Q: What does ML-DFT-r2SCAN give for the ZrMn₃Rh₄(111) surface (space group Im-3m, #229)?
A: The surface energy γ is 2.2 J/m2.

Q: What does ML-DFT-r2SCAN give for the ThTiSi₃(11-24) surface (space group P6₃/mmc, #194)?
A: The surface energy γ is 1.6 J/m2.